Estimated by a model fitted to DFT

RbLaSe₂(0001)/In₂Ge₂O₇(010) interface by ML-predicted r²SCAN+rVV10 -> work of separation 0.6 J/m²
Al(111)/ScNi₂(111) interface by ML-predicted r²SCAN+rVV10 -> work of separation 4.4 J/m²